Approximate values from a learned model for possibly hypothetical materials.

## omega-phase Ti, single antimony impurity atom
ML-DFT (r2SCAN) results
heat of solution from its element: -1.3 eV

## Pt (P6₃/mmc), single titanium impurity atom
ML-r2SCAN+rVV10 results
heat of solution from its element: -4.0 eV